Neither calculated nor measured, every value below is a machine-learned model's estimate of what the named method would find. Some random noise has been added.

In surrogate r²SCAN+rVV10, the interfacial work of separation (both surfaces relaxed, impurity retained by the one that binds it more strongly) associated with Cr(110) deposited over S at a coverage of 0.75 ML on ZrO2(111) (baddeleyite structure) (remark: this method failed a lab check: a work of adhesion's change between two substrates) is 0.4 J/m².
Modelling an interstitial Cl atom attached to a vacancy with four Bi on neighbouring lattice sites in diamond-cubic Ge (Fd-3m) with surrogate HSE06, one finds that the interstitial detachment energy (cost of moving the added interstitial far from the cluster, all species neutral) is 0.56 eV.
Density functional theory with surrogate HSE06 puts the binding energy of the complex (> 0 is attractive) for neutral pair from neutral constituents for the Cu_Si-Br_Si associate in elemental silicon at 2.33 eV.
With the surrogate HSE06 functional, the binding energy for neutral pair from neutral constituents (isolated defects minus complex) for the gold interstitial complexed with the tellurium vacancy (Auᵢ–V_Te) in ZnTe works out to 2.8 eV.
Result for the (Co_i + Ta_Si) complex in zinc-blende Si0.5Ge0.5 (chemically ordered alloy), surrogate HSE06 level, association energy (isolated defects minus complex) for neutral defects: 1.8 eV.
Our surrogate HSE06 estimate of the interstitial trapping energy (energy before capture minus energy after, neutral charge states throughout) for the complex formed when an interstitial B atom joins a complex of one vacancy and one Ga on adjoining lattice sites in Ge is about 5.7 eV.
For diamond cubic Si (Fd-3m) containing a single S interstitial attached to a cluster of four Be substituted next to a vacancy (remark: all defects neutral), we find the surrogate HSE06 incremental interstitial binding energy to be 5.5 eV.
